ML-r²SCAN+U gives CrTlFr₂F₆ (space group Fm-3m, cubic) a mean phonon frequency of 197 cm-1.